Neural-network predictions for known or invented materials (not calculations):

formula; space group; case; theory; result
orthorhombic Ba2Ni2Ir3B4; Fmmm, orthorhombic; -; ML-DFT (r2SCAN); lowest volume plasmon energy E_p 13.4 eV
orthorhombic Zn4GaAl; Pmmm, orthorhombic; -; ML-DFT (r2SCAN); intensity reflection coefficient at 550 nm 81.4 %
trigonal BaCa2As2; P-3m1, trigonal; at 300 K; ML-r2SCAN+rVV10; median phonon scattering time for heat-carrying modes 13.4 ps
trigonal Ir2CuB2; P-3m1, trigonal; -; ML-DFT (r2SCAN); largest atom-resolved magnetic moment 0.203 μ_B
Al2GeTe; I-42d; at 300 K; ML-r2SCAN+rVV10; constant-volume volumetric heat capacity ρc_v 1.41 MJ/(m³ K)
Y6Ti12GaNi3S2; P-421m; -; ML-DFT (r2SCAN); unscreened free-carrier plasma energy ħω_p 1.72 eV
monoclinic KDyNiWO6; P21, monoclinic; -; ML-r2SCAN+U; transverse elastic wave velocity v_t 3.00 km/s
orthorhombic Y3Ni4P4; Immm, orthorhombic; -; ML-DFT (r2SCAN); ε_2^inter(1.5 eV) 16.8
monoclinic KNbPdTe3; P21/m, monoclinic; -; ML-DFT (r2SCAN); Young modulus 32.9 GPa
rhombohedral YSiSe3; R-3, rhombohedral; -; ML-r2SCAN+rVV10 and r2SCAN; polaron effective mass m_p* (holes) 2.41 m₀
orthorhombic SrGe4O5; Immm, orthorhombic; -; ML-r2SCAN+rVV10; hole eff. mass (c direction) 2.12 m₀
cubic Ba2GdNbSi2GeO8; Pn-3, cubic; -; ML-hybrid DFT (HSE06); estimated fundamental gap including spin–orbit effects 2.04 eV